# Output of a DFT surrogate for materials that may not exist (not simulated directly)

With ML-r2SCAN meta-GGA, we obtain for SrSi2O5 [Cmce] an ionic permittivity of 8.9.
With ML-r²SCAN and r²SCAN+rVV10, we obtain for FrTmS2 [R-3m] an ionic permittivity of 7.4.
With ML-r²SCAN+U and HSE06, we obtain for Ta4Mn2Ge2W2O19 [P21/m] an ionic permittivity of 23.1.
With ML-r2SCAN meta-GGA, we obtain for NaCa3TaO6 [R-3c] an ionic permittivity of 15.0.